These calculated values have been blurred a little, so none is exact

1. HfO2 (space group Pca21), Y migration by the vacancy mechanism, polar orthorhombic, on Hf's site, paired with a vacancy of Hf, charge -5: approximate r2SCAN (remark: The r2SCAN search in the smaller supercell gave a path whose top lies 0.7 eV above this path's highest saddle in that same cell; The guest and the vacancy have formal charges of one sign, so they may repel, and be kept together only by the definition) energy barrier for migration along [0 0 1] 2.23 eV
2. low quartz (SiO2), complex of potassium at an interstitial site and hafnium incorporated on the silicon sublattice: approximate HSE06 (remark: the host may rearrange around Hf_Si–K_i(-1); the host may rearrange around K_i(-1)) pair binding energy (Hf_Si× + K_i′ ⇌ (Hf_Si-K_i)′, > 0 is attractive) 0.6 eV
3. Al2O3 (space group C2/m), Ga migration by the vacancy mechanism, θ-phase, on Al's site, paired with a vacancy of Al, charge -3: approximate r2SCAN energy barrier for migration along [0 1 0] 2.71 eV
4. beta-Si3N4 (space group No. 176), silicon–nitrogen divacancy: approximate HSE06 (remark: v_Si can rearrange into a lower defect) pair binding energy (v_N• + v_Si× ⇌ (v_N-v_Si)•, > 0 is attractive) 3.5 eV
5. beta-Ga2O3, complex of a missing oxygen atom and calcium incorporated on the gallium sublattice: approximate HSE06 charge-state transition level (+3/+2) referenced to the VBM 0.38 eV
6. diamond cubic Si (space group No. 227), complex of a native silicon interstitial and a substitutional germanium impurity: approximate HSE06 acceptor ionization energy (0/-1) 0.97 eV
7. 4H-SiC, complex of phosphorus incorporated on the carbon sublattice and boron incorporated on the carbon sublattice: approximate HSE06 pair binding energy (Fermi level in the middle of the gap, > 0 is attractive) 0.66 eV
8. wurtzite AlN (space group P63mc), B on Al's site next to Ga on Al's site: approximate HSE06 pair binding energy (Fermi level at the conduction band minimum, > 0 is attractive) 0.36 eV